Machine-learning estimates, not calculations

A complex of a Re substitutional on Hf and a N interstitial defect in monoclinic HfO2 [P21/c] was studied in surrogate HSE06 (remark: shallow levels aren't counted), where its transition level above valence band (+6/+5) equals 0.49 eV. Within ML-HSE06, a complex of a Ca substitutional on Al and a Sn substitutional on Al in AlN (remark: shallow levels aren't counted) is found to have a transition level above valence band (0/-2) of 4.9 eV. Within ML-estimated HSE06, a complex of a Ga substitutional on Si and a vanadium interstitial defect in α-quartz SiO2 [P3221] (remark: shallow levels aren't counted) is found to have a transition level above valence band (0/-1) of 6.58 eV.